A machine-learned model estimated all of the following values to approximate the stated functional; they are not calculations or measurements. Some random noise has been added.

Density functional theory with estimated r2SCAN puts the segregation energy (final minus initial energy as the dopant leaves the semiconductor interior for the best interface site) for a single S interstitial at an interface site in the ZrSi/Ge (110) stack (remark: an idealized interface) at about -2.6 eV.
When a film of NiAl (110) on N-terminated ε-TaN-type TaN (11-21) with Al at a dose of 7.1e14 cm^-2 at the interface (remark: this method has passed no lab check, and failed one on pairs that react) is treated with estimated r²SCAN+rVV10, the interfacial work of separation is 2.7 J/m^2.
The estimated HSE06 number for the complex binding energy for neutral defects (energy released on pairing) of interstitial vanadium complexed with tellurium-site phosphorus in zinc telluride (F-43m) is 2.2 eV.
Estimated r²SCAN+rVV10 | Cu (001) bonded to W5Si3 (101) with 5.8 atoms of S per square nanometre in between (remark: this method has passed no lab check, and failed one on pairs that react) | interfacial work of separation | 1.5 J/m^2
Based on estimated r2SCAN, the segregation energy (best interface site versus semiconductor bulk, negative values favour pile-up) for Zn on a host lattice site at the Zr5Ge3 (Mn5Si3 type)/Si (111) interface (remark: an idealized interface) is estimated at -1.6 eV.
Property: association energy (neutral defects, energy cost of separating the pair); system: a Cu_i-Te_O pair in rutile (titanium dioxide); estimated HSE06 value: -1.2 eV.
The estimated HSE06 number for the binding energy (positive if they attract) (between neutral defects) of the vacancy–Cr complex (Va$_{\mathrm{As}}$–Cr$_{\mathrm{i}}$) in zinc-blende BAs is 3.8 eV.
The estimated r²SCAN+rVV10 work of separation (relaxed separated slabs minus the joined interface, per unit area, with the impurity on its preferred side) for the interface between Ir (001) and TiO2-terminated BaTiO3 (001) containing 7.9 atoms of H per square nanometre (remark: this method failed a lab check: a work of adhesion's change between two substrates) is 0.6 J/m^2.
When a substitutional nickel impurity at the cadmium site paired with interstitial zinc (Ni_Cd–Zn_i) in CdTe is treated with estimated HSE06, the pairing energy for neutral defects (energy released on pairing) is 1.5 eV.
The short answer is that the estimated r2SCAN relaxed separation energy per unit area for the Ce (111)/C54-type TiSi2 (111) stack with Cl at 0.86 monolayer coverage between the layers (remark: not checked against measurements) is about 0.9 J/m^2.
Within estimated HSE06, the incremental binding energy (separate cluster and interstitial minus the combined complex, all neutral) for the complex formed when the Al interstitial joins the vacancy-dopant cluster Ga2V in Ge comes to about 4.9 eV.
[estimated HSE06] The complex binding energy (neutral pair from neutral constituents, energy cost of separating the pair) for the N-Al pair (N(Si)–Al(i)) in diamond cubic silicon is 3.54 eV.
We consider Al at a site normally held by Si at the interface that SiGe3 (001) forms with a-SiO2 (remark: an idealized interface; a learned potential made the glass), for which the estimated r2SCAN segregation energy (negative when the best interface site is more stable than a site inside the semiconductor) is -0.48 eV.
We consider the vacancy–bismuth complex (V_O–Bi_O) in quartz-type GeO2, for which the estimated HSE06 binding energy (energy cost of separating the pair) for neutral pair from neutral constituents is about 2.41 eV.
Estimated HSE06 puts the binding energy (positive if they attract) (between neutral defects) for the Mo–vacancy complex (Moᵢ–V_{P}) in 3C-gallium(III) phosphide at 2.3 eV.
For the Zn_i defect at the interface of a-Ta0.8Zr0.2O2.4 on SiGe3 (001) (remark: an idealized interface; a learned potential made the glass), the interface segregation energy (referenced to the dopant inside the semiconductor, negative if the best interface site attracts it) expected from estimated r2SCAN is -2.3 eV.
Turning to the 1NN complex of one Ru atom in place of a host W atom with the S-on-Se substitution in 1L WSe2, the estimated HSE06 pair stabilization energy (energy saved by combining two neutral defects into a neutral complex) amounts to -0.1 eV.
